K₃BeH₅ (space group #140) by ML-DFT (r2SCAN) => formation energy -0.33 eV per atom
Ti₄BN₂ (space group #12) by ML-DFT (r2SCAN) => formation energy -1.40 eV per atom